Neural-network predictions for materials that may not exist (not first-principles results).

ML-r²SCAN run on monoclinic V6C5Ga in C2/m finished: formation enthalpy = -0.56 eV/atom
ML-r²SCAN on a learned potential's paths run on Na2Al2Si3O10 in C2, Si migration by the vacancy mechanism, charge: 2, path: the easiest finished: migration energy ΔEm = 1.89 eV
ML-r²SCAN run on tetragonal RuPd2 in I4/mmm, (102) face finished: work function Φ = 4.92 eV
ML-r²SCAN with HSE06 band edges run on AlGaN2(0001) covered by Ti3Sb (remark: this method failed a lab check) finished: n-SBH = 0.87 eV
ML-r²SCAN with hybrid band edges run on La0.6Si0.4O1.46N0.16/Si interface (remark: a learned potential made the glass; this method failed a lab check) finished: ΔEc (La0.6Si0.4O1.46N0.16 minus Si) = 2.17 eV
ML-r²SCAN+D3 run on Te0.62Ga0.25Ge0.13 glass (remark: a learned potential made the glass) finished: formation energy = -0.14 eV/atom
ML-r²SCAN with hybrid band edges run on La0.6Al0.4O1.09N0.27/SiGe interface (remark: a learned potential made the glass; this method failed a lab check) finished: ΔEc (La0.6Al0.4O1.09N0.27 minus SiGe) = 1.82 eV
ML-HSE run on tetragonal BaAl2Se4 in I-4 finished: predicted bandgap energy = 3.86 eV
ML-HSE run on CdP2 in I4122, O on P's site (remark: further charges may be stable) finished: (0/-) level relative to the valence band maximum = 1.21 eV
ML-r²SCAN+rVV10 run on amorphous Si66Zn18As16 oxide (remark: a learned potential made the glass) finished: density = 2.86 g/cc
ML-r²SCAN run on monoclinic Zr10NbMoC10 in C2/m finished: plasma frequency ωp = 2.72 eV
ML-r²SCAN run on rhombohedral Zn2Ti3C2O3 in R-3m finished: B0 = 178 GPa